Properties predicted by machine learning (not calculations)

ML-B3LYP predicts that BaCd3MoS7 (space group No. 2) has an E_form of -0.92 eV per atom.